Machine-learning estimates, not calculations

hafnon (hafnium silicate), F in an interstitial position adjacent to Fe in an interstitial position by estimated DFT-HSE06 => Eb (F_i⁻ + Fe_i²⁻ -> (F_i–Fe_i)³⁻, isolated defects minus complex) -0.25 eV
rutile germanium dioxide [P42/mnm], Sr replacing Ge adjacent to Fe in an interstitial position by surrogate DFT-HSE06 (remark: shallow levels aren't counted) => (2+/+) charge transition level below the CBM 3.31 eV
baddeleyite-type hafnium oxide, C replacing Hf adjacent to Sn replacing Hf by ML-DFT-HSE06 => Eb (C_Hf²⁺ + Sn_Hf⁰ -> (C_Hf–Sn_Hf)²⁺, isolated defects minus complex) 0.5 eV
MgO [Fm-3m], Ag on Mg's site next to Ca on Mg's site by surrogate DFT-HSE06 => Eb (EF at the CBM, isolated defects minus complex) 0.07 eV
zinc-blende indium phosphide, Zr_i migration, q=+1 by ML-predicted DFT-r2SCAN => migration barrier 1.65 eV
zinc-blende SiGe [F-43m], O replacing Si adjacent to C in an interstitial position, an ordered alloy by estimated DFT-HSE06 => Eb (EF at the CBM, isolated defects minus complex) 2 eV
C [Fd-3m], B on C's site next to Ga on C's site by ML-DFT-HSE06 => Eb (B_C⁻ + Ga_C⁺ -> (B_C–Ga_C)⁰, isolated defects minus complex) 2.36 eV
bixbyite In2O3 [Ia-3], I on O's site next to Ti on In's site by ML-DFT-HSE06 (remark: shallow levels aren't counted) => (4+/2+) charge transition level above the VBM 0.38 eV